- Zr3Ir2Zn3 (C222): ML-DFT-r2SCAN plasma frequency 3.26 eV
- chalcopyrite ZnSiSb$_{2}$, Sb antisite on the Si site (Sb$_{\mathrm{Si}}$): ML-DFT-HSE06 (remark: further charges may be stable) transition level above valence band (+1/0) 0.82 eV
- SrTi$_{6}$O$_{13}$ (P$\bar{1}$, No. 2): ML-r²SCANh electronic permittivity 5.20
- Sr(SCN)2 (C2/c), Li on Sr's site: ML-DD-RSH-CAM (remark: further charges may be stable) transition level above valence band (0/-1) 1.53 eV
- ML HfS$_{2}$ in contact with Rh(111): ML-r²SCAN+rVV10 unrelaxed work of separation 1.64 J/m²
- Zr2Ni9Zn (P4/mmm): ML-DFT-r2SCAN shear modulus 84 GPa
- Na$_{2}$Si$_{2}$O$_{5}$ (sodium disilicate) (Imm2, No. 44): ML-r²SCAN+rVV10 mean electron mass 0.51 m_e
- Sn (tin) (I4$_{1}$/amd, No. 141), single germanium impurity atom: ML-DFT-r2SCAN heat of solution from its element 0.47 eV
- non-crystalline silicon titanium oxynitride (Ti/(Si+Ti) = 0.24, N/(N+O) = 0.93): ML-r²SCAN+rVV10 (remark: a learned potential made the glass) formation energy -1.33 eV/atom
- HfFe$_{5}$Al$_{4}$ (P4/mmm, No. 123): ML-DFT-r2SCAN plasma frequency 2.46 eV
- YZn$_{7}$O$_{3}$F$_{13}$ (P2$_{1}$, No. 4): ML-r²SCAN+rVV10 bulk modulus 117 GPa
- amorphous Si71P23Ti6 oxide: ML-r²SCAN+rVV10 (remark: a learned potential made the glass) Young's modulus 61 GPa